{"formula": "WN (10-12) contact on Te4O9 (0001)", "xc": "ML-r2SCAN+rVV10 with HSE06 band edges", "remark": "this method failed a lab check", "n-type Schottky barrier [eV]": 0.71}
{"formula": "Im-3m Ta(100) on Pm-3m BaSnO3(100)", "xc": "ML-r2SCAN+rVV10 with HSE06 band edges", "remark": "this method failed a lab check", "n-type Schottky barrier [eV]": -0.74}
{"formula": "P63/mmc AuSn(10-10) on P63/m Ba4Ta2O9(0001)", "xc": "ML-r2SCAN+rVV10 with HSE06 band edges", "remark": "this method failed a lab check", "n-type Schottky barrier [eV]": 2.70}
{"formula": "P63/mmc Re(0001) on P63cm YInO3(10-10)", "xc": "ML-r2SCAN+rVV10 with HSE06 band edges", "remark": "this method failed a lab check", "n-type Schottky barrier [eV]": 0.39}
{"formula": "Cr2AlC (0001) contact on B6P (10-11)", "xc": "ML-r2SCAN+rVV10 with HSE06 band edges", "remark": "this method failed a lab check", "n-type Schottky barrier [eV]": 1.31}
{"formula": "CaTi2O4 (001) contact on KZnF3 (100)", "xc": "ML-r2SCAN+rVV10 with HSE06 band edges", "remark": "this method failed a lab check", "n-type Schottky barrier [eV]": 0.60}
{"formula": "Ti2AlN (0001) contact on CaTe (100)", "xc": "ML-r2SCAN+rVV10 with HSE06 band edges", "remark": "this method failed a lab check", "n-type Schottky barrier [eV]": 0.00}
{"formula": "V3S (110) contact on CaO (100)", "xc": "ML-r2SCAN+rVV10 with HSE06 band edges", "remark": "this method failed a lab check", "n-type Schottky barrier [eV]": 1.47}
{"formula": "tetragonal MoO2 (100) contact on SrF2 (111)", "xc": "ML-r2SCAN+rVV10 with HSE06 band edges", "remark": "this method failed a lab check", "n-type Schottky barrier [eV]": 4.02}
{"formula": "P-3m1 Ta2C(01-11) on P63/mmc CaIn2P2(0001), fit 2", "xc": "ML-r2SCAN+rVV10 with HSE06 band edges", "remark": "this method failed a lab check", "n-type Schottky barrier [eV]": 1.07}
{"formula": "CoGe2 (201) contact on MgO2H2 (0001)", "xc": "ML-r2SCAN+rVV10 with HSE06 band edges", "remark": "this method failed a lab check", "n-type Schottky barrier [eV]": 5.16}
{"formula": "P63/mmc Hf(0001) on F-43m InAs(110)", "xc": "ML-r2SCAN+rVV10 with HSE06 band edges", "remark": "this method failed a lab check", "n-type Schottky barrier [eV]": -0.46}
{"formula": "LaS (100) contact on InN (10-10), lattice match 3", "xc": "ML-r2SCAN+rVV10 with HSE06 band edges", "remark": "this method failed a lab check", "n-type Schottky barrier [eV]": -0.82}
{"formula": "P-6m2 NbN(10-10) on R-3m Ba3V2O8(0001)", "xc": "ML-r2SCAN+rVV10 with HSE06 band edges", "remark": "this method failed a lab check", "n-type Schottky barrier [eV]": 4.38}
{"formula": "Fe (111) contact on MgTa2O6 (100)", "xc": "ML-r2SCAN+rVV10 with HSE06 band edges", "remark": "this method failed a lab check", "n-type Schottky barrier [eV]": 0.62}
{"formula": "Im-3m Mo(100) on Fd-3m C(111)", "xc": "ML-r2SCAN+rVV10 with HSE06 band edges", "remark": "this method failed a lab check", "n-type Schottky barrier [eV]": 4.19}
{"formula": "TiN (100) contact on Sr3SiO (100)", "xc": "ML-r2SCAN+rVV10 with HSE06 band edges", "remark": "this method failed a lab check", "n-type Schottky barrier [eV]": 0.83}
{"formula": "Pm-3m NbIr3(110) on Pmc21 ScAlN2(110) [wurtzite (10-10)]", "xc": "ML-r2SCAN+rVV10 with HSE06 band edges", "remark": "this method failed a lab check", "n-type Schottky barrier [eV]": 2.00}
{"formula": "Cr (100) contact on CdSiAs2 (110)", "xc": "ML-r2SCAN+rVV10 with HSE06 band edges", "remark": "this method failed a lab check", "n-type Schottky barrier [eV]": 0.73}
{"formula": "Pm-3m YB6(110) on R-3m KLaO2(0001), fit 4", "xc": "ML-r2SCAN+rVV10 with HSE06 band edges", "remark": "this method failed a lab check", "n-type Schottky barrier [eV]": 4.30}
{"formula": "hexagonal Co (10-10) contact on GaP (110)", "xc": "ML-r2SCAN+rVV10 with HSE06 band edges", "remark": "this method failed a lab check", "n-type Schottky barrier [eV]": 1.13}
{"formula": "Rh (100) contact on BaSiO3 (001)", "xc": "ML-r2SCAN+rVV10 with HSE06 band edges", "remark": "this method failed a lab check", "n-type Schottky barrier [eV]": 2.71}
{"formula": "Be (0001) contact on SiO2 (001) (P43212)", "xc": "ML-r2SCAN+rVV10 with HSE06 band edges", "remark": "this method failed a lab check", "n-type Schottky barrier [eV]": 3.12}
{"formula": "Cmcm HfSi2(010) on P-3m1 PtS2(0001)", "xc": "ML-r2SCAN+rVV10 with HSE06 band edges", "remark": "this method failed a lab check", "n-type Schottky barrier [eV]": 0.56}
{"formula": "P4/mmm MnAl(001) on Pmn21 Te2SO7(110)", "xc": "ML-r2SCAN+rVV10 with HSE06 band edges", "remark": "this method failed a lab check", "n-type Schottky barrier [eV]": 2.35}
{"formula": "hexagonal La (0001) contact on ScAlCO (01-12), lattice match 2", "xc": "ML-r2SCAN+rVV10 with HSE06 band edges", "remark": "this method failed a lab check", "n-type Schottky barrier [eV]": 0.37}
{"formula": "NiSi (111) contact on CrN (100)", "xc": "ML-r2SCAN+rVV10 with HSE06 band edges", "remark": "this method failed a lab check", "n-type Schottky barrier [eV]": 0.42}
{"formula": "PdGe (111) contact on MgS (100)", "xc": "ML-r2SCAN+rVV10 with HSE06 band edges", "remark": "this method failed a lab check", "n-type Schottky barrier [eV]": 1.68}
{"formula": "I4/mcm Hf2Si(211) on Ibam Ba2ZnBi2(010)", "xc": "ML-r2SCAN+rVV10 with HSE06 band edges", "remark": "this method failed a lab check", "n-type Schottky barrier [eV]": 0.06}
{"formula": "PaAs (100) contact on tetragonal BaTiO3 (110)", "xc": "ML-r2SCAN+rVV10 with HSE06 band edges", "remark": "this method failed a lab check", "n-type Schottky barrier [eV]": 0.05}
{"formula": "MgAg (110) contact on Bi2Se3 (0001)", "xc": "ML-r2SCAN+rVV10 with HSE06 band edges", "remark": "this method failed a lab check", "n-type Schottky barrier [eV]": -0.88}
{"formula": "P6/mmm VB2(10-11) on Cmce Bi2TeO6(111)", "xc": "ML-r2SCAN+rVV10 with HSE06 band edges", "remark": "this method failed a lab check", "n-type Schottky barrier [eV]": 0.21}